Estimates, from a fitted model

Columns: ML-estimated band gap E_g [eV]; ML-estimated average volume per atom [Å³ per atom]; ML-estimated total thermal conductivity [W/(m K)]; ML-estimated melting point [kelvin]
RbSr0.16Cr1.84BiO8 1.95 16.30 1.3 1051
Ag4WO5 [P-1] 2.11 14.15 1.0 1060
Si0.48Ge0.52 1.04 21.3 100 1374
Ta0.03W0.97Se2 1.55 20.3 24 1656
Bi3LaTi3O12 3.56 12.80 1.1 1508
SmAs3H5NO10 4.52 11.72 1.3 750
GeSb 0.63 26.3 18 716
Cs1.9Rb0.1ZrBr6 3.58 35.8 0.49 1066
Sc2ZnO4 5.06 11.83 9 2346
Rb2Zn3Te4 2.59 32.5 0.9 1124
Ba0.08K1.92PtAs2 0.66 28.3 1.0 1089
Cu3NbS3.2O0.8 2.49 19.35 2.5 1377
DyYZr3Sb2O14 4.62 12.22 2.7 2098
TiCoAs [F-43m] 0.97 14.16 19 1803
Cu3O0.396N0.75F0.25 [Pm-3m] 1.77 12.71 2.7 1275
Na2GeN0.6I5.4O18 3.71 14.93 1.0 675